Values estimated by a neural network for known or invented materials (not calculations):

ML-r2SCAN predicts that the (10-1) surface of LiAuSeS3 [P21/m] has a surface energy γ of 0.2 J/m².

ML-r2SCAN gives the (110) surface of CdInSbS [Pna21] a surface energy γ of 0.4 J/m².

ML-r2SCAN predicts that the (02-21) surface plane of Mg2CaSiB2C2 [P3m1, #156] has a surface energy γ of 1.3 J/m².

ML-r2SCAN gives the (010) surface plane of BaIO3 [P21/c, #14] a surface energy γ of 0.3 J/m².